Surrogate-model predictions

According to estimated r2SCAN+rVV10, a cubic MgPd(100)/cubic YH2(111) junction has an interfacial work of separation of 2.48 J/m².
At the estimated r2SCAN+rVV10 level, a hexagonal NiSb(10-11)/β-BiF3(100) junction (remark: this method failed a lab check: work of separation) shows an interfacial work of separation of 0.73 J/m².